Estimates, from a fitted model

Columns: ML-estimated energy gap [electronvolts]; ML-estimated atomic volume [Å³/atom]; ML-estimated thermal conductivity [W/(m K)]
CoGd6I4S8 is 2.47 27 1.1
SmH3C3O9 is 6.28 10.4 1.6
Mn0.37Eu0.63O is 1.26 14.6 2.7
CsPbBr2.9F0.1 is 2.34 39 0.26
Ca(ClO3)2 is 7.60 14.9 2.2
InAlSe3 is 2.33 27 0.9
TlGa0.4Gd0.6Te2 is 0.87 32 0.47
Cd0.5In2.25Na0.25Se3.9S0.1 is 1.72 28 1.5
CuGa0.35In0.65S2 is 1.74 20 3.4
Y2O2Se is 3.69 17.1 8
BaZr0.81Fe0.19O3 is 2.84 14.4 3.3
Hg0.95Cd0.05In2Te4 is 0.99 34 0.9
Zn0.95Pt0.05Cu0.95Se is 1.52 18.2 1.8
Si(SeO3)2 is 5.75 12.9 4.8
BaAg2Se2 is 1.63 26 0.64
Hg1.8Cd1.2AsSe4Br (P63mc, hexagonal) is 2.13 27 0.39
BaZr(PO4)2 is 5.76 14.6 2.8
Bi4Pd(SO3)4 is 2.05 15.5 1.6
SrSc2O4 is 5.49 12.6 4.5
GeSb2 is 0.44 27 9
K2Hg3Sn0.04Ge1.96S8 is 2.67 26 0.58
Cs2Zn5As4 is 0.98 24 1.3
fresnoite-type Rb2V3O8 is 0.62 17.0 1.7
Pb0.9Sr0.1S is 0.91 26 0.9
La0.005Ni0.995O is 3.80 9.1 25
KGaTe2 is 1.65 32 1.3
Rb2EuCuBr6 is 1.97 33 0.68
Ce2CdNiO6 is 2.20 12.7 2.9
LiTa3Bi4O11.28S0.72 is 3.05 14.2 1.1
Ga1.95Na0.02S2.98 is 3.02 21 2.7
CaYCuSe2.1S0.9 is 2.14 22 1.5
Cu1.58Ag0.42ZnSnS4 is 1.48 21 2.1